ML estimates for known or invented materials.

crystal & symmetry & system & functional & remark & result \\
\hline
TlFeO(CO3) & P-1 & - & ML-r²SCAN+U & - & shear modulus 19.1 GPa \\
Fe(100) contact to monolayer PtS2 & - & - & ML-r²SCAN+rVV10 & - & work per unit area to rigidly separate the interface 3.29 J m-2 \\
Zr-Pt-Al compound Zr2PtAl3 & R-3m, No. 166 & (0001) facet & ML-DFT-r2SCAN & - & E_ad of H using r²SCAN -0.62 eV \\
strontium magnesium arsenide (SrMg2As2) & P-3m1, No. 164 & - & ML-r²SCAN+rVV10 & - & Tr(κ_L)/3 of the isotopically pure material at 300 K (BTE, r2SCAN functional) 8.4 W m-1 K-1 \\
a-Ge41Sb25Te34 & - & - & ML-r²SCAN+rVV10 & a learned potential made the glass & formation energy per atom 0.10 eV atom⁻¹ \\
Co-Pd-Ca compound CoPd2Ca2 & I4/mmm, No. 139 & - & ML-DFT-r2SCAN & - & shear modulus 28.5 GPa \\
CuMo2(P2O7)2 & P1, No. 1 & - & ML-r²SCAN+U & - & ΔE_f -2.23 eV atom⁻¹ \\
K2AsHF6 & P1, No. 1 & V_F & ML-r²SCAN with HSE06 band edges & further charges may be stable & trap level E_t − E_v (-1/0) 4.12 eV \\
a-AlZrOxNy (Al:Zr = 98:2, O:N = 48:52) & - & - & ML-DFT-r2SCAN & a learned potential made the glass & low-frequency dielectric constant 9.8 \\
sodium iodide (NaI) & Pm-3m, No. 221 & (100) facet, from the bulk band edges & ML-r²SCAN+rVV10 & - & ionization potential (IP) 6.07 eV \\
Sr2CdSbN & P2_1/m, No. 11 & - & ML-DFT-HSE06 & - & ion-clamped dielectric constant 8.2 \\
a-Sr0.8Hf0.2O1.2 on Ge & - & - & ML-r²SCAN with hybrid band edges & a learned potential made the glass; this method failed a lab check & conduction band offset (Sr0.8Hf0.2O1.2 relative to Ge) 2.14 eV \\
SrUO2(SeO3)2 & C2, No. 5 & - & ML-DFT-r2SCAN & - & incompressibility 36.6 GPa \\
Ag3Sb/Ge(111) & - & - & ML-DFT-r2SCAN & - & specific interfacial energy 0.47 J m-2 \\
Mg-Cd-In compound MgCdIn2 & I4/mmm, No. 139 & (110) facet & ML-r²SCAN+rVV10 & - & work function 4.01 eV \\
LaLuO3/NaNbO3 on NdGaO3(001) & - & - & an ML model of a dielectric-dependent hybrid + SOC & this method failed a lab check & valence band offset ΔE_v (positive if lower in NaNbO3) 0.69 eV \\
C12H44Cl6N6O4 & P-1, No. 2 & - & ML-r²SCAN+rVV10 & - & average electron effective mass 1.23 mₑ \\
ThTe3 (2L) & - & - & ML-r²SCAN+rVV10 & this method failed a lab check & ideal work of separation 0.294 J m-2 \\
PbV4(WO4)6 & R-3, No. 148 & - & ML-DFT-r2SCAN & - & average electron effective mass 7.9 mₑ \\
Ba3Ag3Te2SeF3 & Cmce, No. 64 & - & ML-DFT-HSE06 & - & estimated VBM–CBM gap 2.12 eV \\
calcium palladium phosphide (CaPd4P3) & P4/mmm, No. 123 & (102) facet & an ML model of the study of adsorption in HSE06+D4 (starting from r²SCAN's structures) & - & CO adsorption energy (HSE06+D4) -1.03 eV \\
OsB2/ZnTe(001) & - & - & ML-DFT-r2SCAN & - & specific interfacial energy 1.86 J m-2 \\
La2O2Se(01-11) (P-3m1) contacted by ScSe(100) (Fm-3m) & - & - & ML-r²SCAN+rVV10 with HSE06 band edges & this method failed a lab check & Schottky barrier Φ_n 0.61 eV \\
cesium titanium nitride (CsTi9N12) & C2/m, No. 12 & (001) facet & an ML model of the study of adsorption in HSE06+D4 (starting from r²SCAN's structures) & - & H adsorption energy (HSE06+D4) -0.59 eV \\
SrB2O4 & Pbcn & - & ML-DFT-HSE06 & - & ion-clamped dielectric constant 2.57 \\
YAc2Pd3 & P4/mmm & - & ML-DFT-r2SCAN & - & Drude plasma energy ħΩ_p 5.01 eV \\
titanium lanthanum nitride (Ti2LaN) & P6_3/mmc, No. 194 & N_i diffusion, path: the easiest & ML-r²SCAN on a learned potential's paths & - & migration barrier E_m 1.32 eV \\
Ag-Ga compound Ag5Ga7 & C2/m, No. 12 & - & ML-DFT-r2SCAN & - & incompressibility 78 GPa \\
AgScP2S6(10-12) & P-31c, No. 163 & - & ML-r²SCAN+rVV10 & - & γ_surf 0.36 J m-2 \\
Nb5Se4(110) (I4/m) on a HfO2(100) (P4_2/nmc) substrate & - & - & ML-r²SCAN+rVV10 & this method failed a lab check & work of separation W_sep 1.04 J m-2 \\
K21Nb3P14 & Imma & - & ML-r²SCAN+rVV10 & - & Tr(κ_L)/3 of the isotopically pure material at 300 K (BTE, r2SCAN functional) 0.68 W m-1 K-1 \\
K6In2Sn3Bi2Se15 & P-1, No. 2 & - & ML-DFT-r2SCAN & - & average electron effective mass 0.73 mₑ \\